Output of a DFT surrogate for possibly hypothetical materials.

Calculations on migration of the Mg vacancy in Li6MgSe4 [P-42m, no. 111] (ion charge: 1, path: the easiest) with ML-r2SCAN on a learned potential's paths yield a migration barrier E_m of 1.0 eV.
Calculations on Ca4Ag3Ge3Sb2As3S4 [C2/m, no. 12] with ML-HSE06 hybrid DFT yield a predicted band gap E_g of 0.3 eV.
Calculations on Pt3Se2S4O24 (010) [P2_1/c, no. 14] with ML-r2SCAN meta-GGA yield an ionization potential (IP) of 8.3 eV.
With ML-r2SCAN+rVV10, we obtain for Gd3Ge4Y4 (114) [Immm, no. 71] an E_vac − E_F of 3.4 eV.
With ML-r2SCAN with HSE06's shift, we obtain for glassy hafnium magnesium aluminum titanium oxide (Mg/(Hf+Mg+Al+Ti) = 0.25, Al/(Hf+Mg+Al+Ti) = 0.1, Ti/(Hf+Mg+Al+Ti) = 0.1) (remark: a learned potential made the glass; this method failed a lab check) a predicted Tauc bandgap E_g of 4.4 eV.
With ML-r2SCAN+U, we obtain for LaCrMoO6 [P4_2nm, no. 102] a shear modulus of 69 GPa.
Calculations on Ru2ZrSi [Fm-3m, no. 225] with ML-r2SCAN meta-GGA yield an electronic dielectric permittivity ε_el (r2SCAN meta-GGA) of 27.
With ML-r2SCAN meta-GGA, we obtain for glassy aluminum silicon magnesium calcium oxide (Si/(Al+Si+Mg+Ca) = 0.23, Mg/(Al+Si+Mg+Ca) = 0.18, Ca/(Al+Si+Mg+Ca) = 0.12) (remark: a learned potential made the glass) a low-frequency dielectric constant of 8.
With ML-r2SCAN+rVV10, we obtain for the Nb(110)/CuInTe2(110) interface (remark: this method failed a lab check) an ideal work of separation of 2.2 J/m^2.
With ML-RPBE, we obtain for BaRuRhGe2 (213) [I-4m2, no. 119] a RPBE ΔE_ads(*H) of -0.5 eV.
Calculations on RbTi5O4 [P6_3/mmc, no. 194] with ML-r2SCAN+rVV10 yield a ΔH_f of -2.2 eV per atom.
With an ML model of the study of adsorption in HSE06+D4 (starting from r2SCAN's structures), we obtain for MgCoGa4 (001) [Pmma, no. 51] a C* adsorption energy ΔE_ads (hybrid DFT, HSE06+D4) of 2.9 eV.
With ML-r2SCAN+rVV10 with HSE06 band edges, we obtain for the point defect N(Se) in Cd2TeSe [I-42d, no. 122] (at the defect's most favorable μ limit) (remark: further charges may be stable) a formation energy with the Fermi level at midgap of 2.7 eV.
With ML-r2SCAN+rVV10, we obtain for the (001) surface of Rb4Al3S3 [P21/m] a surface energy γ of 0.2 J/m^2.
With ML-r2SCAN meta-GGA, we obtain for crystalline NbAuC2 on amorphous HfSiO4 (remark: a learned potential made the glass) a work of separation W_sep without relaxation of 0.8 J/m^2.
With ML-r2SCAN meta-GGA, we obtain for a MnMo electrode on Al2O3 (remark: a learned potential made the glass; this method failed a lab check) an EWF of 4.0 eV.
With ML-r2SCAN meta-GGA, we obtain for non-crystalline Ni–Nb–Si (68 at.% Ni, 26 at.% Nb and 6 at.% Si) (remark: a learned potential made the glass) a ΔE_f of -0.2 eV per atom.
With ML-r2SCAN meta-GGA, we obtain for Ba2MgO3 (10-14) [R-3m, no. 166] an ionization potential (IP) of 3.1 eV.
With ML-r2SCAN+rVV10 with HSE06 band edges, we obtain for the point defect V(N) in CaReN3 [C2/c, no. 15] (at the defect's most favorable μ limit) (remark: further charges may be stable) a formation energy with the Fermi level at midgap of 1.2 eV.
Calculations on Ni3(PO4)2 (10-14) [R-3m, no. 166] (from the bulk band edges) with ML-r2SCAN+U yield an ionization potential (IP) of 7.8 eV.
Calculations on amorphous Si13Se6Te81 with an ML model of a learned potential yield a ρ_mass of 5.1 g/cm3.
With ML-HSE06 on a learned potential's paths, we obtain for O(i) diffusion in Rh2O3 [R-3c, no. 167] (path: the easiest) a migration barrier E_m of 1.0 eV.
Calculations on the 1L-MoS2–Zn0.6Ta0.4O1.6 interface with ML-r2SCAN with hybrid band edges (remark: a learned potential made the glass; this method failed a lab check) yield a conduction band offset (CBO, Zn0.6Ta0.4O1.6 minus MoS2) of 1.7 eV.
With ML-r2SCAN with HSE06 band edges, we obtain for the point defect V(Er) in Ba2ErNbO6 [P2_1/c, no. 14] (at the defect's most favorable μ limit) (remark: further charges may be stable) a formation energy with the Fermi level at midgap of 1.0 eV.
Calculations on Ta3Nb2W [P2_1/m, no. 11] with ML-r2SCAN meta-GGA yield a shear modulus of 58 GPa.
With ML-r2SCAN with HSE06's shift, we obtain for glassy Si–Te (55 at.% Si and 45 at.% Te) (remark: a learned potential made the glass; this method failed a lab check) a predicted Tauc bandgap E_g of 1.1 eV.
With ML-r2SCAN+rVV10 with HSE06 band edges, we obtain for 1L-HfS2 supported on ZrN(100) (remark: this method failed a lab check) a Schottky barrier Φ_n of 0.2 eV.
With ML-r2SCAN+rVV10, we obtain for glassy Ge–Si–S (34 at.% Ge, 34 at.% Si and 32 at.% S) (remark: a learned potential made the glass) a ΔE_f of -0.1 eV per atom.
With ML-r2SCAN meta-GGA, we obtain for a-SiO2/(La,Tc)O_x/a-HfO2 (La:Tc = 75:25 in the interlayer) (remark: a learned potential made the glass; this method failed a lab check; the HfO2 is largely crystalline) a ΔV_th of -0.53 V.
Calculations on Ta2TiGe3Mo2Rh2 (10-10) [P6_3mc, no. 186] with ML-r2SCAN meta-GGA yield an E_vac − E_F of 4.6 eV.
With ML-r2SCAN+rVV10 with HSE06 band edges, we obtain for Ba2ZrS4(001) with an As2Te3(201) overlayer a valence band step from Ba2ZrS4 to As2Te3 of 0.4 eV.
Calculations on CsTiO(PO4) [C222_1, no. 20] with ML-r2SCAN meta-GGA yield an effective mass (holes) of 6 mₑ.